Surrogate-model predictions for real and hypothetical materials (not calculations).

- CrSb<sub>2</sub>H<sub>8</sub>S<sub>2</sub>N<sub>4</sub>O<sub>2</sub> [C2/m]: ML-HSE06 estimated band gap with SOC 2.0 eV
- Ca<sub>8</sub>In<sub>32</sub>Cu<sub>13</sub>Si [P4/mmm]: ML-r²SCAN interband ε<sub>2</sub> at 1 eV 51
- Ni<sub>2</sub>GeSbPdPt [F-43m]: ML-r²SCAN mean atomic volume 15 Å³ per atom
- Sr4Y2Mn2PbO11 [Ima2]: ML-r²SCAN+U separation of the two highest valence bands in the VBM spin channel 0.05 eV